Values estimated by a neural network for known or invented materials

ML-HSEsol gives CsFe2Nb3O10 [Pmc2_1, orthorhombic] an estimated bandgap of 1.87 eV.
ML-DFT-HSE06 gives Cu3TaO4 [C2/c] an estimated bandgap of 2.58 eV.